Surrogate-model predictions

formula	system	functional	remark	0/-1 level, VBM-referenced [eV]
4H-SiC	Ti occupying one Si site with one Ti atom in place of a host Si atom as its nearest neighbour	ML-HSE06	shallow levels aren't counted	2.85